Estimates from a network trained on simulations (not simulated directly)

[ML-HSE06 hybrid DFT] Ba2BeSi2O7 (C2/c, no. 15), (001) slab, from the bulk band edges: ionization potential (IP) = 7.13 eV
[ML-r2SCAN meta-GGA] crystalline MoAlN2 on amorphous ZrO2 (remark: a learned potential made the glass; this method failed a lab check): EWF = 3.65 eV
[ML-r2SCAN meta-GGA] Dy7N3Te6 (P-31m, no. 162): shear modulus G = 30.1 GPa
[ML-HSE06+SOC] In0.8125Ga0.1875As/AlAs0.0625Sb0.9375 heterojunction, (001) orientation, at the in-plane lattice constant of GaSb (remark: this method failed a lab check): conduction-band offset (AlAs0.0625Sb0.9375 minus In0.8125Ga0.1875As) = 1.39 eV
[ML-r2SCAN meta-GGA] NbRuPdPt (Pmmm, no. 47), (122) slab: NH3 adsorption energy (r2SCAN) = -1.25 eV
[ML-HSE06 hybrid DFT] TlDySe2 (R-3m, no. 166), (01-18) slab, from the bulk band edges (remark: 4f levels left out): ionization potential (IP) = 4.47 eV
[ML-r2SCAN+rVV10] double-layer LiBrO2 (remark: this method failed a lab check): work of separation = 0.321 J m-2
[an ML model of a learned potential] a-Se59Ge32Sb9: mass density (ρ) = 4.56 g/cm^3
[ML-r2SCAN+rVV10] film of trigonal BaMg2Bi2(0001) on tetragonal TaAs(001) (remark: this method failed a lab check): work of separation = 2.36 J m-2
[ML-r2SCAN meta-GGA] Hf2AgClSb2 (Pm, no. 6): formation enthalpy = -0.56 eV atom⁻¹
[ML-r2SCAN with HSE06 band edges] YAg on diamond(001) (remark: this method failed a lab check): electron injection barrier = 4.45 eV
[ML-r2SCAN+D3] amorphous Ge10Ga11Te79 (remark: a learned potential made the glass): estimated band gap Eg excluding band-tail states = 0.92 eV
[ML-r2SCAN with HSE06 band edges] OsB2 on Si(001) (remark: this method failed a lab check): electron injection barrier = 0.55 eV
[an ML model of the study of a defect (r2SCAN, against HSE06's band edges)] tugtupite (Na4BeAlSi4O12Cl), Mn interstitial (Mn_i) (remark: further charges may be stable): defect formation energy at mid-gap under the most favorable growth conditions = 1.41 eV
[ML-r2SCAN with HSE06 band edges] La5Se2NS4 (C2/m, no. 12), Se on the N site (Se_N) (remark: further charges may be stable): E(1+/0) - E_VBM = 1.95 eV
[ML-r2SCAN+rVV10] film of fluorite-type RaF2(111) on fcc Au(111) (remark: this method failed a lab check): work of separation = 0.57 J m-2
[ML-r2SCAN meta-GGA] Pb2ZrTiO6 (Pm, no. 6), neutral O vacancy (V_O), at the O-rich extreme: E_form = 5.13 eV
[ML-r2SCAN meta-GGA] Ba6Sc4Ti2Cu4O19 (I-4m2, no. 119): bulk modulus B0 = 130 GPa
[ML-r2SCAN meta-GGA] Ba2Mg3CdO6 (Pm), (101) surface: surface energy = 0.91 J m-2
[ML-HSE06 hybrid DFT] a-Se40Ge29S26Si5 (remark: a learned potential made the glass): estimated band gap Eg excluding band-tail states = 2.47 eV
[ML-r2SCAN+rVV10] In7GaAs8 (F-43m), Ga and In on each other's sites, charge: 0: energy cost of swapping two nearby atoms = -0.17 eV
[ML-r2SCAN+rVV10] amorphous Fe oxide (remark: a learned potential made the glass): per-atom formation energy = -1.96 eV atom⁻¹
[ML-r2SCAN meta-GGA] GaN(0001)/Ir2Si interface: interface energy = 1.36 J m-2
[ML-HSE06 hybrid DFT] Y2MgCu3Te10Au2 (P-1, no. 2): estimated Eg = 0.00 eV